Estimated by a model fitted to DFT

Task: estimate the ML-predicted r²SCAN+rVV10 result for Pm-3m PrMg(100) on Pm-3m YMg(110).
Answer: ideal work of separation 1.6 J m-2

Q: What does ML-predicted r²SCAN+rVV10 give for K (100) on TiSi2 (010) (Cmcm)?
A: The ideal work of separation is 1.02 J m-2.

Task: estimate the ML-predicted r²SCAN+rVV10 result for MoN (10-10) on BaNb4O6 (001).
Answer: ideal work of separation 2.03 J m-2

Q: What does ML-predicted r²SCAN+rVV10 give for Fd-3m LaNi2(100) on Pnma Pt3Ge2(101)?
A: The ideal work of separation is 3.06 J m-2.

Q: What does ML-predicted r²SCAN+rVV10 give for I41/amd YVO4(100) on Pmn21 Cu3AsS4(010)?
A: The ideal work of separation is 0.72 J m-2.

Q: What does ML-predicted r²SCAN+rVV10 give for Fm-3m Ir(100) on Fm-3m Pb(111)?
A: The ideal work of separation is 3.4 J m-2.

Task: estimate the ML-predicted r²SCAN+rVV10 result for AlGaAs2 (001) [zincblende (100)] on AlP (100).
Answer: ideal work of separation 1.73 J m-2

Q: What does ML-predicted r²SCAN+rVV10 give for LuMg (110) on FePt (001)?
A: The ideal work of separation is 3.98 J m-2.

Task: estimate the ML-predicted r²SCAN+rVV10 result for MoO3 (100) on CaGeN2 (110).
Answer: ideal work of separation 0.81 J m-2

Task: estimate the ML-predicted r²SCAN+rVV10 result for I4/mcm Cr5B3(112) on P-3m1 Ag2BaS2(0001) (remark: this method failed a lab check: work of separation).
Answer: ideal work of separation 2.05 J m-2

Q: What does ML-predicted r²SCAN+rVV10 give for LaZn (110) on CuTe (001)?
A: The ideal work of separation is 1.39 J m-2.

Task: estimate the ML-predicted r²SCAN+rVV10 result for P-6m2 NbN(10-10) on F-43m AlSb(111)B (remark: this method failed a lab check: work of separation).
Answer: ideal work of separation 0.87 J m-2